# ML estimates for known or invented materials (not first-principles results)

Compound	Space group	System	Functional	Remark	Result
orthorhombic Sc2Ga4O9	P21212, No. 18	-	ML-r2SCAN meta-GGA	-	clamped-ion permittivity ε_∞ computed with the r2SCAN functional 4.1
amorphous SiO2/HfO2 with an oxide layer of 75% W and 25% V	-	-	ML-r2SCAN meta-GGA	a learned potential made the glass; this method failed a lab check; the HfO2 is largely crystalline	ΔVt -0.21 V
Li2AuBi2	R-3m	(10-11) surface	ML-r2SCAN meta-GGA	-	surface energy 0.3 J/m2
β-Al0.75Ga1.25O3/β-Al0.5In0.5GaO3 on β-Al0.75In0.5Ga0.75O3(−201)	-	-	an ML model of a dielectric-dependent hybrid with spin–orbit coupling	this method failed a lab check	CBO (β-Al0.5In0.5GaO3 − β-Al0.75Ga1.25O3) -0.3 eV
orthorhombic V3W(101)	Pmma, No. 51	-	ML-r2SCAN meta-GGA	-	surface energy 3.0 J/m2
amorphous Si87Fe13 oxynitride with 59% N	-	-	ML-r2SCAN+rVV10	a learned potential made the glass	formation energy relative to the pure elements -1.7 eV per atom
monoclinic FeTi2O2(PO4)2	P21/c, No. 14	-	ML-r2SCAN+U and HSE06	-	clamped-ion dielectric permittivity ε(∞) 3.6
Cu3GeO6	P2221	-	ML-r2SCAN meta-GGA	-	estimated E_gap 0.2 eV